# Properties predicted by machine learning for possibly hypothetical materials (not simulated directly)

Calculations on β-Al1.5In0.25Ga0.25O3/β-AlGaO3 on β-Al1.25In0.25Ga0.5O3(−201) with an ML model of a dielectric-dependent hybrid + SOC (remark: this method failed a lab check) yield a conduction band step from β-Al₁.₅In₀.₂₅Ga₀.₂₅O₃ to β-AlGaO₃ of -0.2 eV.
With an ML model of a dielectric-dependent hybrid + SOC, we obtain for the interface of β-(Al₀.₃₇₅Ga₀.₆₂₅)₂O₃ with β-Al₁.₅In₀.₂₅Ga₀.₂₅O₃, strained to β-Al₀.₅In₀.₅GaO₃ (2̄01) (remark: this method failed a lab check) a conduction band step from β-Al₀.₇₅Ga₁.₂₅O₃ to β-Al₁.₅In₀.₂₅Ga₀.₂₅O₃ of 0.4 eV.
Calculations on the interface of β-Al₀.₅In₀.₅GaO₃ with β-(In₀.₁₂₅Ga₀.₈₇₅)₂O₃, strained to β-In₀.₂₅Ga₁.₇₅O₃ (010) with an ML model of a dielectric-dependent hybrid + SOC (remark: this method failed a lab check) yield a conduction band step from β-Al₀.₅In₀.₅GaO₃ to β-In₀.₂₅Ga₁.₇₅O₃ of -0.1 eV.
Calculations on the interface of SrHfO₃ with BaHf₀.₅Sn₀.₅O₃, strained to LaAl₀.₅Y₀.₅O₃ (001) with an ML model of a dielectric-dependent hybrid + SOC (remark: this method failed a lab check) yield a conduction band step from SrHfO₃ to BaHf₀.₅Sn₀.₅O₃ of 0.4 eV.
With an ML model of a dielectric-dependent hybrid + SOC, we obtain for the interface of β-Al₀.₇₅In₀.₂₅GaO₃ with β-(In₀.₂₅Ga₀.₇₅)₂O₃, strained to β-Ga₂O₃ (010) (remark: this method failed a lab check) a conduction band step from β-Al₀.₇₅In₀.₂₅GaO₃ to β-In₀.₅Ga₁.₅O₃ of -1.0 eV.
With an ML model of a dielectric-dependent hybrid + SOC, we obtain for the interface of La₀.₅Y₀.₅ScO₃ with Sr₀.₅Ca₀.₅Hf₀.₇₅Ti₀.₂₅O₃, strained to LaGaO₃ (001) (remark: this method failed a lab check) a conduction band step from La₀.₅Y₀.₅ScO₃ to Sr₀.₅Ca₀.₅Hf₀.₇₅Ti₀.₂₅O₃ of -1.7 eV.
Calculations on the interface of BiAlO₃ with PbTi₀.₇₅Ge₀.₂₅O₃, strained to SrTiO₃ (001) with an ML model of a dielectric-dependent hybrid + SOC (remark: this method failed a lab check) yield a conduction band step from BiAlO₃ to PbTi₀.₇₅Ge₀.₂₅O₃ of 0.2 eV.
With an ML model of a dielectric-dependent hybrid + SOC, we obtain for the interface of PbZr₀.₅Sn₀.₅O₃ with LaGaO₃, strained to KTa₀.₂₅Nb₀.₇₅O₃ (001) (remark: this method failed a lab check) a conduction band step from PbZr₀.₅Sn₀.₅O₃ to LaGaO₃ of 1.6 eV.
Calculations on SrSnO3/LaGaO3 on SrTiO3(001) with an ML model of a dielectric-dependent hybrid + SOC (remark: this method failed a lab check) yield a conduction band step from SrSnO₃ to LaGaO₃ of 1.7 eV.
Calculations on BiLuO3/Ba0.5Sr0.5Zr0.75Sn0.25O3 on SrHf0.75Ti0.25O3(001) with an ML model of a dielectric-dependent hybrid + SOC (remark: this method failed a lab check) yield a conduction band step from BiLuO₃ to Ba₀.₅Sr₀.₅Zr₀.₇₅Sn₀.₂₅O₃ of 1.0 eV.
Calculations on the interface of Na₀.₅Ag₀.₅NbO₃ with K₀.₅Na₀.₅Ta₀.₂₅Nb₀.₇₅O₃, strained to PrScO₃ (001) with an ML model of a dielectric-dependent hybrid + SOC (remark: this method failed a lab check) yield a conduction band step from Na₀.₅Ag₀.₅NbO₃ to K₀.₅Na₀.₅Ta₀.₂₅Nb₀.₇₅O₃ of 0.0 eV.
With an ML model of a dielectric-dependent hybrid + SOC, we obtain for the interface of Ca₀.₅Pb₀.₅Zr₀.₇₅Sn₀.₂₅O₃ with Ba₀.₅Sr₀.₅Zr₀.₇₅Sn₀.₂₅O₃, strained to Ba₀.₅Pb₀.₅Hf₀.₇₅Ge₀.₂₅O₃ (001) (remark: this method failed a lab check) a conduction band step from Ca₀.₅Pb₀.₅Zr₀.₇₅Sn₀.₂₅O₃ to Ba₀.₅Sr₀.₅Zr₀.₇₅Sn₀.₂₅O₃ of 0.2 eV.